Machine-learning estimates, not calculations

LaSb(100)/NbO(100) by ML-r²SCAN+rVV10 => work per unit area to separate the interface into two free surfaces 1.71 J/m2